Machine-learning estimates, not calculations

Mo3Si(100) [Pm-3n]/Ta3Al2C(100) [P4132] stack by surrogate r2SCAN+rVV10 → work of separation 5 J/m²
P42/mnm MoO2(001) on Aea2 Si2CN4(100) by surrogate r2SCAN+rVV10 (remark: this method failed a lab check: work of separation) → work of separation 1.5 J/m²